# Properties predicted by machine learning for known or invented materials

Calculations on a substitutional Ho impurity at the Cd site (Ho_Cd) in CdInPTe (No. 160) with ML-HSE06 hybrid DFT (remark: further charges may be stable; 4f levels left out) yield a transition level above valence band (+1/0) of 0.86 eV.